Estimated by a model fitted to DFT

| Formula | Functional | Ideal work of separation [J m-2] |
|---|---|---|
| cubic Sr3SnO(100) on top of rock-salt TbAs(100) | ML-predicted r²SCAN+rVV10 | 1.2 |
| L12 Ni3Si(110) on top of trigonal Ti6O(0001) | ML-predicted r²SCAN+rVV10 | 5.4 |